# Approximate values from a learned model for known or invented materials

Rb8CaZn4P6 (Cm) / ML-r2SCAN meta-GGA / electron polaron effective mass: 0.45 m_0
Ga0.9375In0.0625P–InP heterointerface on a (001) GaAs0.8125P0.1875 substrate / ML-HSE06 with spin–orbit coupling / predicted E_g(InP): 1.45 eV
CaNi4Ge2 (I4/mcm) / ML-r2SCAN meta-GGA / charge-current spin polarization P_j: 17 %
monoclinic HfAgZn11 (C2/m) / ML-r2SCAN meta-GGA / resistivity–mean free path product along the worst axis: 20.5 ×10⁻¹⁶ Ω m²
a-Ta65Hf23P12 / ML-r2SCAN meta-GGA (remark: a learned potential made the glass) / average number of nearest neighbors per atom: 12.3
La4SbTe2Se (P2/m) / ML-r2SCAN+rVV10 (remark: probably metallic, and in good metals electrons carry most of the heat) / minimum lattice thermal conductivity: 0.463 W/mK
Cu (001) on MoSi-terminated A15-type Mo3Si (001) / ML-r2SCAN+rVV10 (remark: this method failed a lab check) / work of adhesion (capped at twice the metal surface energy): 3.53 J/m^2
orthorhombic Au3Ga (Pmmn) / ML-r2SCAN meta-GGA / ε_2^inter(0.5 eV): 65